# Machine-learning estimates for possibly hypothetical materials (not first-principles results)

Formula, Symmetry, Functional, Remark, Result
MnRhO4, P2/m, ML-r2SCAN, -, bulk modulus K 213 GPa
HoAgSe2, P212121, ML-r2SCAN, -, hole effective mass mh* 0.61 m_e
La2Cu6Sn5Au, Cmmm, ML-r2SCAN, -, rigidity modulus 38.8 GPa
I4/mmm Ba2SnO4(001) on I4/mmm RbAgO(101), -, ML-r2SCAN+rVV10, this method failed a lab check, ideal work of separation 0.44 J/m²